formula & space group & case & theory & result \\
\hline
SnIr$_2$Zr$_2$Te & I$\bar{4}$2d & (001) facet & ML-r2SCAN & surface formation energy 1.86 J/m2 \\
NbCsRb$_2$S$_4$ & Fddd & - & ML-GW (G0W0 from HSE06) & estimated band-gap energy 4.65 eV \\